Machine-learning estimates, not calculations

| Formula | Symmetry | Case | Theory | Remark | Result |
|---|---|---|---|---|---|
| HfSiO4 | I41/amd | Ti on Hf's site next to Zr on Hf's site | ML-estimated HSE06 | - | E_bind (positive = bound) for Ti_Hf^+1 + Zr_Hf^0 -> (Ti_Hf–Zr_Hf)^+1 -0.06 eV |
| diamond cubic silicon | No. 227 | complex of chlorine at an interstitial site and a substitutional oxygen atom | ML-HSE06 | shallow levels aren't counted | (+1/0) level relative to the valence band maximum 0.66 eV |
| zinc-blende InP | F-43m | Sn on In's site next to Ta on In's site | ML-predicted HSE06 | shallow levels aren't counted | (+2/+1) level relative to the valence band maximum 0.89 eV |
| rutile stannic oxide | - | complex of copper at an interstitial site and a silicon atom occupying a tin lattice site | estimated HSE06 | - | E_bind (positive = bound) for Si_Sn^0 + Cu_i^+1 -> (Si_Sn–Cu_i)^+1 0.68 eV |
| alpha-Al2O3 | R-3c | B on Al's site next to interstitial Cr | ML-predicted HSE06 | - | E_bind (positive = bound) for B_Al^0 + Cr_i^0 -> (B_Al–Cr_i)^0 1.57 eV |
| cadmium telluride | No. 216 | sulfur hopping between interstitial positions, zinc-blende, singly positive | ML-predicted r2SCAN | - | migration barrier 0.55 eV |
| monoclinic hafnia | - | complex of potassium at an interstitial site and a carbon atom occupying an oxygen lattice site | ML-estimated HSE06 | - | E_bind (positive = bound) for C_O^-2 + K_i^+1 -> (C_O–K_i)^-1 0.8 eV |
| 2H-aluminum nitride | - | complex of an oxygen atom occupying a nitrogen lattice site and a carbon atom occupying an aluminum lattice site | ML-HSE06 | - | E_bind (positive = bound) for C_Al^+1 + O_N^+1 -> (C_Al–O_N)^+2 0.45 eV |
| zirconium dioxide | No. 14 | diffusion of zirconium-site manganese via zirconium vacancies, monoclinic, singly negative | ML-estimated HSE06 | - | migration barrier 2.89 eV |
| wurtzite gallium(III) nitride | No. 186 | complex of chromium at an interstitial site and a silicon atom occupying a gallium lattice site | estimated HSE06 | - | E_bind (positive = bound) for EF at the VBM -1.49 eV |
| cubic gallium(III) arsenide | - | complex of nitrogen at an interstitial site and an aluminum atom occupying a gallium lattice site | ML-estimated HSE06 | - | E_bind (positive = bound) for Al_Ga^0 + N_i^-1 -> (Al_Ga–N_i)^-1 0.39 eV |
| 3C-gallium(III) phosphide | - | complex of a titanium atom occupying a gallium lattice site and a calcium atom occupying a gallium lattice site | surrogate HSE06 | - | E_bind (positive = bound) for Ca_Ga^-1 + Ti_Ga^+1 -> (Ca_Ga–Ti_Ga)^0 0.52 eV |
| bixbyite indium(III) oxide | - | complex of nitrogen at an interstitial site and a fluorine atom occupying an oxygen lattice site | estimated HSE06 | shallow levels aren't counted | (+2/0) level relative to the valence band maximum 1.53 eV |
| InGaZnO4 | P2/m | Lu on Ga's site next to interstitial N, an ordered alloy | ML-predicted HSE06 | - | E_bind (positive = bound) for EF at the VBM 0.04 eV |
| Sc2O3 | Ia-3 | vanadium migration by the interstitial mechanism, bixbyite, charge +2 | ML-r2SCAN | - | migration barrier 2.15 eV |